Task: estimate the ML-r2SCAN result for amorphous Zr52W9N39 (at.%) (remark: a learned potential made the glass).
Answer: density 7.6 g/cm³

Q: What does ML-r2SCAN+rVV10 with HSE06 band edges give for a Rh (001)/Hf-terminated orthorhombic perovskite-structured SrHfO3 (010) stack?
A: The electron barrier is 2.9 eV.